fwiw the ML-estimated Debye temperature Θ_D of MnTeSe is 192 K

The ML-estimated bandgap of HgBiS1.6Se0.4Br is generally given as 1.28 eV.

Correction: the ML-estimated band gap of MnP1.9As0.1O6 is 4.4 eV.

Y3SbO7; ML-estimated band-gap energy; 5.25 eV

ML-estimated a-axis lattice constant (TmMn2B (P6222)): 4.841 Å

Specification: ML-estimated Debye θ of Se0.79Te0.21 (space group P3121), 149 kelvin

The ML-estimated Debye temperature of YAl0.03Ga1.97 is close to 336 K.

For comparison, NaCdSb has an ML-estimated band-gap energy of 0.73 electron volts.